Machine-learning estimates, not calculations

- Pm-3m YPt3(110) on Cmcm HfSi2(010): surrogate r2SCAN+rVV10 work of separation 4.37 J/m²
- Pm-3m PrB6(111) on top of I4/mmm In(101): surrogate r2SCAN+rVV10 work of separation 1.06 J/m²
- Fd-3m Ca2Nb2O7(110) on top of Pa-3 MgTe2(110): surrogate r2SCAN+rVV10 work of separation 0.53 J/m²
- Pm-3m SrTl(110) on top of I-42d CuGaSe2(110): surrogate r2SCAN+rVV10 (remark: this method failed a lab check: work of separation) work of separation 1.28 J/m²
- P21/m Pt6Si5(001) on top of Fm-3m SrS(100): surrogate r2SCAN+rVV10 (remark: this method failed a lab check: work of separation) work of separation 1.01 J/m²
- Fm-3m Rh(100) on top of Pm-3m MgAu(100): surrogate r2SCAN+rVV10 work of separation 3.69 J/m²
- Pm-3m PrCd(111) on P6/mmm ScB2(10-11): surrogate r2SCAN+rVV10 work of separation 2.15 J/m²
- Im-3m V(100) on Fm-3m SrF2(110): surrogate r2SCAN+rVV10 (remark: this method failed a lab check: work of separation) work of separation 0.81 J/m²
- I4/mmm NbGa3(112) on top of Fm-3m CaF2(110): surrogate r2SCAN+rVV10 (remark: this method failed a lab check: work of separation) work of separation 0.66 J/m²
- Fm-3m Cu(100) on top of I4/mmm NbGa3(001): surrogate r2SCAN+rVV10 work of separation 2.94 J/m²
- Im-3m Fe(110) on top of Pna21 CdP2(010): surrogate r2SCAN+rVV10 (remark: this method failed a lab check: work of separation) work of separation 2.17 J/m²
- Pm-3m FeRh(110) on top of P2/c ScTaO4(110): surrogate r2SCAN+rVV10 (remark: this method failed a lab check: work of separation) work of separation 1.36 J/m²
- P42/mnm TiO2(101) on top of R-3m B6O(10-11): surrogate r2SCAN+rVV10 work of separation 3.44 J/m²
- I4/m Nb21S8(110) on top of I-42d CuAlS2(101): surrogate r2SCAN+rVV10 (remark: this method failed a lab check: work of separation) work of separation 2.55 J/m²
- Cmcm TlI(010) on top of P4mm PbTiO3(100): surrogate r2SCAN+rVV10 work of separation 0.47 J/m²
- P63/mmc Er(0001) on top of R-3m KNdS2(10-11): surrogate r2SCAN+rVV10 (remark: this method failed a lab check: work of separation) work of separation 1.15 J/m²